Properties predicted by machine learning

According to ML-r2SCAN meta-GGA, Ti4Mn2InGa3Sn in Pnnm has an absorption of a small sphere in water (400 to 700 nm) of 12.9 μm²/μm³.